Predictions of a model fitted to DFT:

At the ML-r²SCAN+rVV10 with HSE06 band edges level, a Bi dopant on a Ge site in tetragonal InCuGeSe₄ [I-4] (remark: further charges may be stable) shows a transition level below conduction band (+1/0) of 1.0 eV. At the ML-HSE06 level, Pm on Mg's site in Mg2BrCl3 [R-3m] (remark: further charges may be stable; 4f levels left out) shows a transition level below conduction band (+1/0) of 1.6 eV.